intermetallic BaCu4Ga4 (I4/m)
functional: ML-r2SCAN
formation energy per atom: -0.25 eV/atom

PdC (palladium carbide) (P63mc), magnesium on the palladium site
functional: ML-HSE06
remark: further charges may be stable
(+/0) level relative to the valence band maximum: 0.60 eV

Al0.125Ga0.875As0.5625Sb0.4375/In0.75Ga0.25As0.5P0.5 on InP(001)
functional: ML-HSE06 with spin–orbit coupling
remark: this method failed a lab check
ΔE_v (Al0.125Ga0.875As0.5625Sb0.4375 relative to In0.75Ga0.25As0.5P0.5): 0.49 eV

AgMg(110)/β-YF3-structured yttrium fluoride (001)
functional: ML-r2SCAN+rVV10
remark: this method failed a lab check
work of separation: 0.86 J/m2

Tl4SrTe3 (thallium strontium telluride) (I4/mcm), (110) face, from the bulk band edges
functional: ML-r2SCAN
IP: 4.13 eV

amorphous Si–Y–Al–O–N (22.5 at.% Si, 7.9 at.% Y, 7.1 at.% Al, 52.5 at.% O and 10 at.% N)
functional: ML-r2SCAN
remark: a learned potential made the glass
total dielectric constant (electronic + ionic): 8.3

Cr2(TeO3)3 (P-3c1)
functional: ML-r2SCAN
m_e*: 2.38 m₀

SiS (Cmc21)
functional: ML-evGW0
estimated E_g: 1.44 eV

Mn3Pd20P6 (Fm-3m)
functional: ML-r2SCAN
bare plasma frequency ω_pl: 2.87 eV

Pnma SrIn2O4(101) on Pnma GeS(100)
functional: ML-r2SCAN+rVV10 with HSE06 band edges
ΔE_v (SrIn2O4 relative to GeS): -2.75 eV

amorphous SbTe (atomic ratio Sb:Te = 13:87)
functional: ML-r2SCAN+D3
remark: a learned potential made the glass
estimated band gap excluding tail states: 0.85 eV

Ti3Te4PbO16 (P21)
functional: ML-PBEsol+U
ε_s: 37.6

amorphous B:H (41 at.% B and 59 at.% H, ρ = 1.766 g/cm³)
functional: ML-r2SCAN+rVV10
remark: a learned potential made the glass
energy of formation from the elements: -0.14 eV/atom

GaSb0.3125As0.6875/In0.6875Al0.0625Ga0.25As0.75P0.25 grown on GaAs(001)
functional: ML-HSE06 with spin–orbit coupling
remark: this method failed a lab check
ΔE_v (GaAs0.6875Sb0.3125 relative to In0.6875Al0.0625Ga0.25As0.75P0.25): 0.39 eV

amorphous Ta0.8Sn0.2O2.4/single-layer molybdenum disulfide stack
functional: ML-r2SCAN with hybrid band edges
remark: a learned potential made the glass; this method failed a lab check
CBO (Ta0.8Sn0.2O2.4 relative to MoS2): 0.99 eV

In4GeS4 (211) (Pa-3)
functional: ML-r2SCAN
surface energy σ: 0.62 J/m2